Estimates, from a fitted model

Columns: ML-estimated energy gap [eV]; ML-estimated volume per atom [Å³/atom]; ML-estimated modulus of compression [gigapascals]
Si0.9Ge0.1O2: 7.74, 12.76, 45.1
Na2Zn2Te3: 2.15, 28.3, 26.2
YCuSO: 2.99, 15.36, 99
SrH2Br2O7: 5.14, 13.74, 32.4
Cr2Co2Se2O3 (space group I4/mmm, No. 139): 1.03, 13.01, 90
Mo2SI2: 1.39, 27.2, 27.7
Ce0.25Tb0.75TaO4 (space group P2_1/c, No. 14): 3.55, 12.76, 165
Ba3InScO6: 3.74, 16.80, 103